Estimated by a model fitted to DFT

wurtzite AlN [P63mc], I on N's site next to a vacancy of N by surrogate HSE06 hybrid DFT => complex binding energy for Fermi energy at the valence band edge (> 0 is attractive) -1.58 eV
corundum aluminium oxide, Sb hopping between interstitial positions, singly positive by ML-predicted HSE06 hybrid DFT => migration barrier 2.03 eV